Surrogate-model predictions

According to surrogate HSE06, B occupying one In site paired with the O-on-P substitution at nearest-neighbour distance in zinc-blende InP has a binding energy (positive if they attract) (between neutral defects) of 0.36 eV.